Cd2PbSiP4 in I-4 | ML-r²SCAN and r²SCAN+rVV10 | static dielectric constant: 16
LuO(AsO3) in Aem2 | ML-r²SCANh | static dielectric constant: 9